Machine-learning estimates, not calculations

1. wurtzite AlN, vacancy-mediated Cl_N (V_N partner) carrying total charge +3: ML-estimated r2SCAN diffusion barrier 4.57 eV
2. diamond cubic Si in Fd-3m, interstitial Cr in the first coordination shell of Cr at an interstitial site: surrogate HSE06 binding energy (positive if they attract) (Fermi level at the conduction band's bottom) 0.98 eV
3. B4 ZnO, As_Zn-H_i pair: ML-predicted HSE06 (remark: shallow levels aren't counted) transition level above valence band (+4/+2) 0.71 eV
4. 4H-SiC in P63mc, first-neighbour pair formed by Ga occupying one Si site and interstitial N: ML-estimated HSE06 association energy for Ga_Si(-1) + N_i(+1) → Ga_Si–N_i(0) 0.85 eV
5. cubic diamond (C), interstitial F next to interstitial Ni: surrogate HSE06 pair binding energy (F_i(-1) + Ni_i(0) → F_i–Ni_i(-1)) 0.63 eV
6. wurtzite GaN, complex of Al on the Ga site and Ta at a Ga site: ML-estimated HSE06 (remark: shallow levels aren't counted) (+1/0) level measured from the valence band maximum 2.98 eV
7. monoclinic HfO2, complex of a Fe atom occupying a Hf site and Lu on the Hf site: ML-estimated HSE06 defect-pair binding energy for Fe_Hf(+1) + Lu_Hf(-1) → Fe_Hf–Lu_Hf(0) 0.4 eV
8. θ-Al2O3, interstitial P atom [+3]: ML-predicted HSE06 migration barrier 1.86 eV
9. InGaZnO4 in P2/m, Li on Ga's site next to W on In's site, an ordered alloy: ML-estimated HSE06 (remark: shallow levels aren't counted) transition level below conduction band (+2/+1) 2.76 eV
10. quartz (SiO2) in P3221, interstitial Cu next to interstitial Na: ML-HSE06 (remark: shallow levels aren't counted) charge transition level (+2/0) below the conduction band minimum 3.32 eV
11. rock-salt MgO, Zr at a site normally held by Mg immediately neighbouring F at a site normally held by O: ML-predicted HSE06 binding energy (attraction positive) for F_O(+1) + Zr_Mg(0) → F_O–Zr_Mg(+1) 0.36 eV
12. ZB InP, Cd on In's site next to Ga on P's site: ML-estimated HSE06 binding energy of the pair in charge state +1 1.16 eV
13. In2O3, Bi atom at an interstitial site [+5], bixbyite: ML-HSE06 migration enthalpy 1.87 eV
14. germanium, Fe_i in charge state +3: surrogate r2SCAN migration barrier 0.63 eV
15. zinc-blende GaAs, single Se atom replacing As with a single Zr atom replacing Ga as its nearest neighbour: ML-estimated HSE06 (remark: shallow levels aren't counted) E(+2/0) − E_VBM 1.1 eV
16. garnet Y3Al5O12, Zr interstitial carrying total charge +4: ML-estimated r2SCAN migration barrier 1.63 eV
17. bixbyite Sc2O3, Zr on interstitial sites in the +2 charge state: surrogate r2SCAN long-range migration barrier 2.06 eV
18. beta-Ga2O3 in C2/m, nearest-neighbor pair of a C interstitial and Cl in place of one O atom: surrogate HSE06 (remark: shallow levels aren't counted) (+3/+2) level measured from the valence band maximum 2.11 eV